# Predictions of a model fitted to DFT for real and hypothetical materials (not simulated directly)

- La$_{4}$Y$_{4}$As$_{7}$N in F-43m, No. 216: ML-r2SCAN meta-GGA theoretical density 5.62 g/cm³
- Cs$_{6}$MgBr$_{8}$ in Fm-3m, No. 225: ML-HSE06 hybrid DFT theoretical density 3.39 g/cm³
- W₂Tc₄ZnZr₆Mg₂Hf₃ in #160: ML-r2SCAN meta-GGA theoretical density 9.7 g/cm³
- Mg15Bi in P-6m2: ML-r2SCAN meta-GGA theoretical density 2.60 g/cm³